Mn2CuNiSb2O12 (C2/c) was studied in ML-r2SCAN+U, where its predicted band gap in the presence of spin-orbit coupling equals 0.3 eV. Ga2Ni3P4 (P-4m2) was studied in ML-r²SCAN, where its imaginary part of the interband dielectric function at 1.25 eV equals 18.